Estimates, from a fitted model

For each compound: ML-estimated incompressibility [GPa]; ML-estimated formation energy [eV/atom]; ML-estimated atomic volume Ω [Å³/atom]; ML-estimated highest phonon frequency [cm⁻¹]; ML-estimated thermal conductivity [W/(m K)]
Mg2Mn3O8 161 -2.3 10.17 686 5.8
SmCo10V2 158 -0.12 12.72 325 13.1
HfSe 141 -1.3 19.07 207 6.5
CuO3Ti 90 -2.3 10.98 778 4.08
NaSe2Ta 73 -1.1 20.0 279 3.55
Rb0.5Cs0.5F (Fm-3m, no. 225) 26.8 -2.9 24.4 170 0.92
Ir2Nd2S7 108 -1.3 19.14 382 3.53
Mo3Gd5.9Te1.1 57 -0.33 25.9 198 2.62
Cr5O9 229 -2.2 9.43 668 12.0
Ba2CaInN3 64 -0.70 20.6 560 1.61
SeV2 108 -0.57 15.15 317 6.9
NaO4Sm 65 -2.1 13.48 841 2.03
Co0.969Nb3Se5.4S0.6 82 -0.9 19.17 347 2.16
Zn2O4Pb 155 -1.4 12.26 618 4.27
Lu0.51Dy0.49VO4 137 -3.2 13.19 905 6.6
Ni0.34Co0.66 190 -0.03 10.99 272 132
Dy2O7Zr2 169 -3.8 13.15 780 1.94
Ge4NaS8 26.3 -0.59 23.3 456 1.44
LaIn0.25Ce4.75 24.4 -0.12 33.9 172 5.1
Al3As10Ga6 74 -0.48 22.7 367 9.9
O0.98S0.02 6.0 0.09 14.49 1779 2.07
CrLaP3 105 -0.9 18.23 427 3.54
ClErGe 59 -1.6 22.3 254 10.3
Ir0.85Pt0.15O2 288 -0.8 10.81 771 67